Estimates from a network trained on simulations for known or invented materials:

[ML-r2SCAN, quasi-harmonic to first order] rhombohedral PbNiO3 (lead nickelate) (#161): mean linear thermal expansion at 300 K by r2SCAN = 8.3 10⁻⁶/K
[ML-r2SCAN] tetragonal Mg2SSe (#115): mean linear thermal expansion at 300 K = 5.5 ppm/K
[ML-r2SCAN, quasi-harmonic to first order] orthorhombic B4MgTi3 (#65): mean linear thermal expansion at 300 K by r2SCAN = 7.1 10⁻⁶/K
[ML-r2SCAN] monoclinic GdTaO4 (gadolinium orthotantalate) (#15): mean linear thermal expansion at 300 K = 8.8 ppm/K